{"formula": "a-SiO2/(W,Ca)Ox/a-HfO2 (W:Ca = 75:25 in the interlayer)", "xc": "ML-r2SCAN", "remark": "a learned potential made the glass; this method failed a lab check; the HfO2 is largely crystalline", "shift in threshold voltage [V]": -0.37}
{"formula": "a-SiO2/(Tl,Lu)Ox/a-HfO2 (Tl:Lu = 75:25 in the interlayer)", "xc": "ML-r2SCAN", "remark": "a learned potential made the glass; this method failed a lab check; the HfO2 is largely crystalline", "shift in threshold voltage [V]": -0.97}
{"formula": "a-SiO2/(P,Ga)Ox/a-HfO2 (P:Ga = 75:25 in the interlayer)", "xc": "ML-r2SCAN", "remark": "a learned potential made the glass; this method failed a lab check; the HfO2 is largely crystalline", "shift in threshold voltage [V]": -0.30}
{"formula": "a-SiO2/(Sn,Ca)Ox/a-HfO2 (Sn:Ca = 75:25 in the interlayer)", "xc": "ML-r2SCAN", "remark": "a learned potential made the glass; this method failed a lab check; the HfO2 is largely crystalline", "shift in threshold voltage [V]": -0.25}
{"formula": "a-SiO2/(Ag,Tb)Ox/a-HfO2 (Ag:Tb = 75:25 in the interlayer)", "xc": "ML-r2SCAN", "remark": "a learned potential made the glass; this method failed a lab check; the HfO2 is largely crystalline", "shift in threshold voltage [V]": -0.88}
{"formula": "a-SiO2/(Yb,Zr)Ox/a-HfO2 (Yb:Zr = 75:25 in the interlayer)", "xc": "ML-r2SCAN", "remark": "a learned potential made the glass; this method failed a lab check; the HfO2 is largely crystalline", "shift in threshold voltage [V]": -0.20}
{"formula": "a-SiO2/(V,Nb)Ox/a-HfO2 (V:Nb = 75:25 in the interlayer)", "xc": "ML-r2SCAN", "remark": "a learned potential made the glass; this method failed a lab check; the HfO2 is largely crystalline", "shift in threshold voltage [V]": -0.24}
{"formula": "amorphous SiO2/HfO2 with an oxide layer of Nb", "xc": "ML-r2SCAN", "remark": "a learned potential made the glass; this method failed a lab check; the HfO2 is largely crystalline", "shift in threshold voltage [V]": -0.24}